Estimates, from a fitted model

For each compound: ML-estimated electronic permittivity; ML-estimated band-gap energy [eV]
cubic Zn0.5Co2.5O4 (zinc cobalt oxide) (Fd-3m) 6.0 1.8
Ni0.2125Fe0.0375CrS2 (nickel iron chromium sulfide) 12.7 0.61
CdNi2Cl6 3.48 3.7
AlCr2GaAs2P2 13.1 0.67
TeS2 8.9 1.8
Sn2Sb2Te4Se 37.3 0.51
MnBi0.44Sb1.56Te4 29.1 0.15
LiHCN2 2.52 5.3